## KCaP3O9 (space group P-6c2)
ML-DFT (r2SCAN) results
bulk modulus: 51.5 GPa

## Cr3Gd2O12 (space group C2/c)
ML-DFT (r2SCAN) results
bulk modulus: 67 GPa

## MgTl2O4 (space group I4_1/a)
ML-r2SCAN+U results
bulk modulus: 123 GPa

## Cu7Ni9 (space group Pm-3m)
ML-DFT (LDA) results
bulk modulus: 223 GPa